- orthorhombic Sr2CaP2 (#36): ML-r²SCAN+rVV10 and r²SCAN size of hydrostatic d 1.47 pC/N
- tetragonal BeCdSi2P4 (#122): ML-r2SCAN meta-GGA size of hydrostatic d 0.00 pC/N